However they are worded, all statements below give machine-learned estimates of the named method's results, not calculations or measurements. Some random noise has been added.

Q: What is the surrogate r2SCAN+rVV10 relaxed film-substrate work of separation for the interface between K(110) and rock salt-type TiN(110) containing 4.4e14 N atoms per square centimetre (remark: this method has passed no lab check, and failed one on pairs that react)? A: 1.8 J/m².
For Sn(100)/Ti-ended Ti2GaC(0001) (211 MAX structure) with S at a dose of 1.3e15 cm^-2 between film and substrate (remark: this method has passed no lab check, and failed one on pairs that react), surrogate r2SCAN+rVV10 gives the film-substrate work of separation (including relaxation, with the impurity remaining on the surface where it is more stable) as about 0.6 J/m2.
The predicted interfacial work of separation (both surfaces relaxed, impurity retained by the one that binds it more strongly) for the Pb(111)/Ti-ended 211 MAX-type Ti2AlC(0001) interface after the addition of an amount of S equivalent to 1 ML (remark: this method has passed no lab check, and failed one on pairs that react), using surrogate r2SCAN+rVV10, is 1.0 J/m².
Question: For one Pd atom in an interstitial position located at the Si(110)/Pt2Si boundary (remark: an idealized interface), what is the dopant segregation energy (positive if the dopant prefers the semiconductor interior to every interface site) in surrogate r2SCAN? Answer: -1.3 eV.
For a pair of adjacent defects in SiGe, ordered as zinc blende (the real alloy is random) comprising Na at a site normally held by Ge and an extra Pd atom between lattice sites, the neutral-pair binding energy (positive when the pair is more stable than its separate neutral parts) at the surrogate HSE06 level of theory is 2.49 eV.
The surrogate HSE06 number for the pair binding energy (energy of the isolated neutral defects minus that of the neutral pair) of the 1NN complex of Cl at an interstitial site with Cd on a host lattice site in germanium is 0.84 eV.
For a system consisting of Ta at an interstitial site where ScB2 meets Ge(001) (remark: an idealized interface), the surrogate r2SCAN dopant segregation energy is -2.3 eV.
For a system consisting of the defect in Ge (Fd-3m) made by adding a single Pt interstitial to a vacancy whose nearest neighbours include two Te (remark: all defects neutral), the surrogate HSE06 interstitial trapping energy is 2.4 eV.
Modelling Sn(100) on Fe2P-type Pd2Si(10-11) with 11.0 B atoms per square nanometre between them (remark: this method has passed no lab check, and failed one on pairs that react) with surrogate r2SCAN+rVV10, one finds that the work of separation after relaxation is 1.0 J/m².
Going by surrogate HSE06, the binding energy (cost of moving the two defects far apart, all species neutral) for Li at a site normally held by In and Sn on the In sublattice on neighbouring sites in bixbyite In2O3 should be 2.7 eV.
Our surrogate r2SCAN estimate of the relaxed adhesion energy (work per area to split the interface, minimized over which surface keeps the impurity) for a film of Pd(111) on TiO2(101) (rutile structure) with S at a coverage of 0.40 ML at the interface (remark: not checked against measurements) is 0.1 J/m².
The entry for Tl(0001) deposited over a sheet density of 1.3e15 S atoms per cm² on scheelite-type LiYF4(112) (remark: not checked against measurements) records the surrogate r2SCAN relaxed adhesion energy (work per area to split the interface, minimized over which surface keeps the impurity) as 0.24 J/m².
As for an adsorbed Au atom taken up by an empty Se lattice site in monolayer MoSe2, the pairing energy (isolated neutral defects minus neutral pair, positive if bound) with surrogate HSE06 comes out at 3.3 eV.
For the defect-pair binding energy (all species neutral, positive for attraction) of the nearest-neighbour configuration of Li substituting for In and Cl occupying one As site in InGaAs2, surrogate HSE06 yields 1.8 eV.
Evaluating the minimum segregation energy (interface minus semiconductor interior, at the most favourable site) for the F interstitial at the boundary between SiGe(001) and a film of Ca (remark: an idealized interface) with surrogate r2SCAN gives -3.90 eV.
With surrogate HSE06, the defect-pair binding energy (all species neutral, positive for attraction) for a defect pair in SrTiO3 with interstitial Pd next to the Mn_Ti substitutional defect is about 3.1 eV.
The entry for Ti at a site normally held by Ga adjacent to one Br atom in place of a host As atom in zinc-blende GaAs (remark: all defects neutral) records the surrogate HSE06 binding energy as 0.39 eV.
The surrogate HSE06 data give the incremental binding energy (separate cluster and interstitial minus the combined complex, all neutral) for Li at an interstitial site added to the Te3V complex in silicon as 1.0 eV.
